Estimates, from a fitted model

compound | ML-estimated highest phonon frequency [cm⁻¹]
BrS3, 500
terbium vanadium bismuth oxide Tb3V3Bi2O15, 870
barium titanium copper oxide BaTi4Cu3O12, 740
Zr3CdFe2 intermetallic, 260
Ge0.95Sn0.05C, 810
cobalt cadmium nitride Co3.5Cd0.5N (Pm-3m, #221), 600
Eu2ZnGeO6, 690
Mg2As1.7P0.3O7, 1100
yttrium gold oxide Y4Au2O9 (Pbcn, #60), 670
H2Ir3O8, 1600
Pnna SnTeO4, 800
europium iodide EuI, 91
Cs3NdAg2Cl8, 280
cesium thulium iodide CsTm2I7, 160
strontium niobium sulfide SrNbS3, 400
Ge4Se2S, 320